ML estimates for materials that may not exist (not calculations)

BaO-terminated BaTiO<sub>3</sub>(001)/Zn(0001) interface
functional: ML-r2SCAN+rVV10
remark: this method failed a lab check
reversible work per unit area to separate the interface into two free surfaces: 0.7 J/m²

IrSi(010)/Ni(001) interface
functional: ML-r2SCAN+rVV10
remark: this method failed a lab check
reversible work per unit area to separate the interface into two free surfaces: 4.4 J/m²

NbN(110)/Pb(001) interface
functional: ML-r2SCAN+rVV10
remark: this method failed a lab check
reversible work per unit area to separate the interface into two free surfaces: 1.6 J/m²

Pd(111) on MgWO4(010) (wolframite structure)
functional: ML-r2SCAN+rVV10
remark: this method failed a lab check
reversible work per unit area to separate the interface into two free surfaces: 0.8 J/m²

CuPd(110) on AlN(10−10) (wurtzite structure)
functional: ML-r2SCAN+rVV10
remark: this method failed a lab check
reversible work per unit area to separate the interface into two free surfaces: 2.4 J/m²

B-terminated ReB<sub>2</sub>(0001)/Be(0001) interface
functional: ML-r2SCAN+rVV10
remark: this method failed a lab check
reversible work per unit area to separate the interface into two free surfaces: 2.5 J/m²

Au(001) on Ti-ended Ti2SnC(0001) (211 MAX structure)
functional: ML-r2SCAN+rVV10
remark: this method failed a lab check
reversible work per unit area to separate the interface into two free surfaces: 4.5 J/m²

PtSi(011)/Ce(111) interface
functional: ML-r2SCAN+rVV10
remark: this method failed a lab check
reversible work per unit area to separate the interface into two free surfaces: 3.3 J/m²

TiSi(110)/Ca(111) interface
functional: ML-r2SCAN+rVV10
remark: this method failed a lab check
reversible work per unit area to separate the interface into two free surfaces: 1.8 J/m²

Au(001) on ZrSi(111) (FeB structure)
functional: ML-r2SCAN+rVV10
remark: this method failed a lab check
reversible work per unit area to separate the interface into two free surfaces: 2.8 J/m²

O-terminated PtCoO<sub>2</sub>(01−11)/Nb(110) interface
functional: ML-r2SCAN+rVV10
remark: this method failed a lab check
reversible work per unit area to separate the interface into two free surfaces: 4.2 J/m²

VSi-terminated V<sub>3</sub>Si(001)/Ni(111) interface
functional: ML-r2SCAN+rVV10
remark: this method failed a lab check
reversible work per unit area to separate the interface into two free surfaces: 4.6 J/m²

tungsten carbide-type TaN(10−10)/Rh(001) interface
functional: ML-r2SCAN+rVV10
remark: this method failed a lab check
reversible work per unit area to separate the interface into two free surfaces: 3.3 J/m²

LiTaO<sub>3</sub>(11−20)/Ni(001) interface
functional: ML-r2SCAN+rVV10
remark: this method failed a lab check
reversible work per unit area to separate the interface into two free surfaces: 1.8 J/m²

Mg-terminated MgB<sub>2</sub>(0001)/Cu<sub>3</sub>Au(111) interface
functional: ML-r2SCAN+rVV10
remark: this method failed a lab check
reversible work per unit area to separate the interface into two free surfaces: 2.8 J/m²

LaAlO<sub>3</sub>(10−14)/K(110) interface
functional: ML-r2SCAN+rVV10
remark: this method failed a lab check
reversible work per unit area to separate the interface into two free surfaces: 0.5 J/m²